Predictions of a model fitted to DFT for known or invented materials

At the ML-r2SCAN+rVV10 level, CdSb2S4 in P21/c shows a hole effective mass of 1.44 m0.
According to ML-r2SCAN+rVV10, K₄AgBiTe in R3m has a hole effective mass of 2.94 m0.
At the ML-r2SCAN+rVV10 level, Rh4MgS7 in Cm shows a hole effective mass of 1.38 m0.
At the ML-r2SCAN level, Pb₄Hf₃TiO₁₂ in Pm shows a hole effective mass of 0.80 m0.